| crystal | space group | case | theory | remark | E_vac − E_VBM [eV] |
|---|---|---|---|---|---|
| CaBi2TiO6 | R3 | (0001) face, from the bulk band edges | ML-HSE06 | - | 5.17 |
| RbDyZnTe3 | Cmcm | (010) face, from the bulk band edges | ML-r2SCAN+rVV10 | 4f levels left out | 3.08 |
| NdGd3Ge4O14 | P21/m | (10-1) surface, from the bulk band edges | ML-r²SCAN | 4f levels left out | 7.03 |
| Ca3VN3 | Cmcm | (001) surface, from the bulk band edges | ML-r²SCAN | - | 3.45 |
| Rb2WC2 | P-3m1 | (21-30) surface, from the bulk band edges | ML-HSE06 | - | 2.33 |
| NaVO3 | C2/c | (100) face, from the bulk band edges | ML-r²SCAN | - | 6.55 |
| SrZnHgP2 | C2/m | (10-1) face, from the bulk band edges | ML-r²SCAN | - | 3.91 |
| Sr3As4O12I2 | P-3 | (0001) face, from the bulk band edges | ML-HSE06 | - | 7.55 |
| K2CO3 | P63/mmc | (11-22) surface, from the bulk band edges | ML-r²SCAN | - | 4.00 |
| AgMg2InS4 | I-42m | (001) face, from the bulk band edges | ML-HSE06 | - | 7.28 |
| C12H9BrO | Cc | (010) face, from the bulk band edges | ML-HSE06 | - | 5.83 |
| KVO3 | Pbcm | (100) surface, from the bulk band edges | ML-r²SCAN | - | 6.89 |